an ML model of a learned potential gives a-Ge0.26Si0.12As0.21Se0.12S0.29 a density ρ of 3.50 g cm⁻³.